Estimates for ideal, clean interfaces

hexagonal Zr(0001)/cubic BaS(100) | ML-r2SCAN+rVV10 (remark: this method failed a lab check: work of separation) | work of separation 1.18 J/m²
β-Mo2N(001)/tetragonal Cu2CdSiTe4(001) | ML-r2SCAN+rVV10 (remark: this method failed a lab check: work of separation) | work of separation 1.75 J/m²
sulvanite-type Cu3VSe4(110)/cubic CaS(100) | ML-r2SCAN+rVV10 | work of separation 0.67 J/m²
AlB2-type YSi2(10-11)/fcc Rh(100) | ML-r2SCAN+rVV10 | work of separation 4.59 J/m²
Immm CsO(011) on P63mc AlN(11-20) | ML-r2SCAN+rVV10 | work of separation 0.36 J/m²
tetragonal Sn(101)/cubic RhSi(111) | ML-r2SCAN+rVV10 | work of separation 2.58 J/m²
cubic BaNbO3(110)/tetragonal TaP(101) | ML-r2SCAN+rVV10 | work of separation 1.44 J/m²
orthorhombic BaB2Se6(001)/tetragonal CuInS2(110) | ML-r2SCAN+rVV10 | work of separation 0.33 J/m²
hexagonal Zr3Al3C5(0001)/bcc Ta(110) | ML-r2SCAN+rVV10 | work of separation 3.45 J/m²
tetragonal GeO2(100)/tetragonal SnF4(001) | ML-r2SCAN+rVV10 | work of separation 0.18 J/m²
fcc Pd(110)/cubic Xe(110) | ML-r2SCAN+rVV10 (remark: this method failed a lab check: work of separation) | work of separation 0.29 J/m²
orthorhombic YGe(001)/cubic ScSb(100) | ML-r2SCAN+rVV10 | work of separation 1.11 J/m²
cubic Mg2Ge(111)/rhombohedral RbLuS2(10-14) | ML-r2SCAN+rVV10 | work of separation 0.67 J/m²
rhombohedral Ti8C5(01-12)/tetragonal FeNi(101) | ML-r2SCAN+rVV10 | work of separation 3.5 J/m²
cubic Ni3Ge(110)/rhombohedral InF3(0001) | ML-r2SCAN+rVV10 (remark: this method failed a lab check: work of separation) | work of separation 1.32 J/m²
Fm-3m Cu(100) on Fd-3m C(100) | ML-r2SCAN+rVV10 (remark: this method failed a lab check: work of separation) | work of separation 3.36 J/m²
Al(001) in contact with WSi2(101) | ML-r2SCAN+rVV10 (remark: this method has passed no lab check, and failed one on pairs that react) | work of separation 2.66 J/m²
Na(110) in contact with LaOCl(001) | ML-r2SCAN+rVV10 (remark: this method failed a lab check: a work of adhesion's change between two substrates) | work of separation 0.3 J/m²
Pm-3m TaIr3(100) on P63/mmc PtSn(10-11) | ML-r2SCAN+rVV10 | work of separation 3.93 J/m²
orthorhombic IrSi(010)/rhombohedral B6As(0001) | ML-r2SCAN+rVV10 (remark: this method failed a lab check: work of separation) | work of separation 3.96 J/m²
cubic NiMnSb(110)/CsCl-type LiTl(110) | ML-r2SCAN+rVV10 | work of separation 1.57 J/m²
tetragonal HfO2(100)/cubic Ar(100) | ML-r2SCAN+rVV10 | work of separation 0.18 J/m²
cubic La(100)/FeB-type ZrGe(010) | ML-r2SCAN+rVV10 | work of separation 2.25 J/m²
rhombohedral BaSnF6(01-12)/cubic C(100) | ML-r2SCAN+rVV10 | work of separation 0.46 J/m²
Cu(111) in contact with CaCO3(10−14) | ML-r2SCAN+rVV10 (remark: this method failed a lab check: a work of adhesion's change between two substrates) | work of separation 0.63 J/m²
rhombohedral Ga7Te10(01-12)/cubic ZnGa2O4(110) | ML-r2SCAN+rVV10 | work of separation 0.8 J/m²
bcc Mo(110)/orthorhombic Cs2Se3(110) | ML-r2SCAN+rVV10 (remark: this method failed a lab check: work of separation) | work of separation 1.76 J/m²
NaCl-type ThGe(100)/orthorhombic BaCeO3(001) | ML-r2SCAN+rVV10 (remark: this method failed a lab check: work of separation) | work of separation 1.49 J/m²
Pmmn RuB2(001) on R-3c Zr3O(0001) | ML-r2SCAN+rVV10 | work of separation 4.51 J/m²
wurtz-stannite Cu2CdSiS4(010)/wurtz-kesterite Ag2ZnSiS4(010) | ML-r2SCAN+rVV10 | work of separation 0.76 J/m²
Fm-3m Pt(111) on P21/c MoO2(100) | ML-r2SCAN+rVV10 | work of separation 2.14 J/m²
hexagonal TaB2(10-12)/cubic PdCu3(110) | ML-r2SCAN+rVV10 | work of separation 3.86 J/m²